Estimated by a model fitted to DFT

surrogate r2SCAN+rVV10 predicts that Ta-terminated TaN(0001) (ε-TaN type) covered by La(001) (remark: this method has passed no lab check, and failed one on pairs that react) has a work of separation of 3.6 J/m².
surrogate r2SCAN+rVV10 gives the Rh(100) (Fm-3m)/CsPbF₃(100) (Pm-3m) interface (remark: this method failed a lab check: work of separation) a work of separation of 0.9 J/m².
surrogate r2SCAN+rVV10 predicts that the AlAs(100) (F-43m)/CaTe(100) (Fm-3m) interface has a work of separation of 0.6 J/m².
surrogate r2SCAN+rVV10 predicts that the MgIn₂S₄(100) (Fd-3m)/ZnAl₂Se₄(100) (I-4) interface has a work of separation of 0.2 J/m².
surrogate r2SCAN+rVV10 gives the Cs₂S₃(010) (Cmc2₁)/Ga₂AsP(001) (P-4m2) [zincblende (100)] interface a work of separation of 0.6 J/m².
surrogate r2SCAN+rVV10 predicts that wurtzite-type GaN(11−20) covered by Mo(110) (remark: this method failed its lab check) has a work of separation of 3 J/m².
surrogate r2SCAN+rVV10 predicts that F-43m ZnTe(110) on P-4m2 InGaAs2(001) [zincblende (100)] has a work of separation of 0.5 J/m².
surrogate r2SCAN+rVV10 predicts that the TiB₂(10-11) (P6/mmm)/YGa₂(0001) (P6/mmm) interface has a work of separation of 2.7 J/m².
surrogate r2SCAN+rVV10 gives the SrSn(010) (Cmcm)/LaGa₂(0001) (P6/mmm) interface a work of separation of 1.3 J/m².
surrogate r2SCAN+rVV10 predicts that the W₅Si₃(100) (I4/mcm)/MoP₂(010) (Cmc2₁) interface has a work of separation of 2.2 J/m².
surrogate r2SCAN+rVV10 gives the CdP₂(010) (Pna2₁)/Si₂N₂O(110) (Cmc2₁) interface a work of separation of 1 J/m².
surrogate r2SCAN+rVV10 gives trigonal boria-type B₂O₃(01−11) covered by AgMg(110) (remark: this method failed a lab check: a work of adhesion's change between two substrates) a work of separation of 0.5 J/m².